Estimates, from a fitted model

compound | ML-estimated formation enthalpy [eV per atom]
CrAg$_{2}$Te$_{4}$, -0.16
Sr$_{3}$CdB$_{6}$F$_{26}$, -3.34
ZrTa$_{2}$, -0.05
V$_{0.92}$Ta$_{0.08}$H$_{1.5}$, -0.22
CoCu3, 0.07
Cs$_{3}$P, -0.39
Pb51Zr14, -0.24
FeGe$_{3}$ (space group No. 136), -0.05